Learned estimates of DFT results for real and hypothetical materials (not calculations):

[ML-r2SCAN+rVV10] amorphous Te63In17Al14Zn6 oxide (remark: a learned potential made the glass): Young's modulus = 54 GPa
[ML-r2SCAN meta-GGA] amorphous Fe42B31W21Mn6 (remark: a learned potential made the glass; the modulus is about 15% above a fully relaxed glass's): Young's modulus = 217 GPa
[ML-r2SCAN+rVV10] amorphous Sn0.49Ga0.43In0.08O1.75 (remark: a learned potential made the glass): Young's modulus = 129 GPa
[ML-r2SCAN+rVV10] amorphous NbHfOxNy (Nb:Hf = 51:49, O:N = 81:19) (remark: a learned potential made the glass): Young's modulus = 130 GPa
[ML-r2SCAN meta-GGA] amorphous Co0.83Si0.12B0.05 (remark: a learned potential made the glass; the modulus is about 15% above a fully relaxed glass's): Young's modulus = 164 GPa
[ML-r2SCAN+rVV10] amorphous Ta0.61La0.28Sc0.11O2.11 (remark: a learned potential made the glass): Young's modulus = 92 GPa
[ML-r2SCAN+rVV10] amorphous Si0.9Zr0.07B0.03O1.985 (remark: a learned potential made the glass): Young's modulus = 64 GPa
[ML-r2SCAN+rVV10] amorphous Si46H38C16 at 2.250 g/cm³ (remark: a learned potential made the glass): Young's modulus = 105 GPa
[ML-r2SCAN+rVV10] amorphous Nb86Bi14 oxide (remark: a learned potential made the glass): Young's modulus = 63 GPa
[ML-r2SCAN meta-GGA] amorphous Fe0.75Ni0.13Hf0.12 (remark: a learned potential made the glass; the modulus is about 15% above a fully relaxed glass's): Young's modulus = 137 GPa
[ML-r2SCAN+rVV10] amorphous In0.41W0.28Al0.21Si0.1O1.97 (remark: a learned potential made the glass): Young's modulus = 78 GPa
[ML-r2SCAN+rVV10] amorphous Hf0.55Y0.34Ti0.11O1.83 (remark: a learned potential made the glass): Young's modulus = 134 GPa
[ML-r2SCAN+rVV10] amorphous Hf63Ti30Y7 oxide (remark: a learned potential made the glass): Young's modulus = 140 GPa
[ML-r2SCAN+rVV10] amorphous Zr0.22Sn0.05Se0.73 (remark: a learned potential made the glass): Young's modulus = 28.6 GPa
[ML-r2SCAN+rVV10] amorphous Hf0.6Fe0.17B0.05H0.18 (ρ = 2.081 g/cm³) (remark: a learned potential made the glass): Young's modulus = 103 GPa
[ML-r2SCAN+rVV10] amorphous SiLaAlOxNy (Si:La:Al = 58:25:17, O:N = 65:35) (remark: a learned potential made the glass): Young's modulus = 112 GPa
[ML-r2SCAN+rVV10] amorphous Si62Ti38 at 2.836 g/cm³ (remark: a learned potential made the glass): Young's modulus = 176 GPa
[ML-r2SCAN+rVV10] amorphous Ge13Te59S28 (remark: a learned potential made the glass): Young's modulus = 18.4 GPa
[ML-r2SCAN+rVV10] amorphous Si76Ba17Al7 oxynitride with 16% N (remark: a learned potential made the glass): Young's modulus = 75 GPa
[ML-r2SCAN+rVV10] amorphous Mo33Hf67 (remark: a learned potential made the glass): Young's modulus = 100 GPa
[ML-r2SCAN+rVV10] amorphous Zn0.36In0.32Sn0.24Ga0.08O1.44 (remark: a learned potential made the glass): Young's modulus = 109 GPa
[ML-r2SCAN+rVV10] amorphous ScWYOxNy (Sc:W:Y = 35:34:31, O:N = 57:43) (remark: a learned potential made the glass): Young's modulus = 114 GPa
[ML-r2SCAN+rVV10] amorphous N71Zr29 oxide (remark: a learned potential made the glass): Young's modulus = 50.8 GPa
[ML-r2SCAN+rVV10] amorphous BSiOxNy (B:Si = 54:46, O:N = 54:46) (remark: a learned potential made the glass): Young's modulus = 95 GPa